Calculated results with some random noise added

{"formula": "monoclinic HfO2", "sg": "P21/c", "case": "C on O's site next to Mg on Hf's site", "xc": "approximate HSE06", "position of the 0/-2 level above the VBM [eV]": 4.01}
{"formula": "monoclinic ZrO2", "case": "complex of the O monovacancy and substitutional Ge on the Zr site at nearest-neighbour separation", "xc": "approximate HSE06", "thermodynamic charge transition level (0/-1) from the valence band [eV]": 3.94}
{"formula": "4H-SiC", "sg": "P63mc", "case": "complex of the Ti_Si substitutional defect and Si substituting for C at nearest-neighbour separation", "xc": "approximate HSE06", "transition level above valence band (0/-1) [eV]": 2.74}
{"formula": "α-quartz SiO2", "sg": "P3221", "case": "Ge atom occupying a Si site next to substitutional N on the O sublattice", "xc": "approximate HSE06", "+2/+1 charge-state transition energy above the VBM [eV]": 0.17}
{"formula": "Hf0.5Zr0.5O2 in hafnia's polar orthorhombic form, with Hf and Zr in alternate (001) planes", "case": "Mg on Hf's site next to Ta on Hf's site", "xc": "approximate HSE06", "transition level above valence band (0/-1) [eV]": 1.36}